Predictions of a model fitted to DFT for known or invented materials.

## orthorhombic SeMoO₆ [Pmmn]
ML-r2SCAN+D4 results
predicted energy gap: 1.99 eV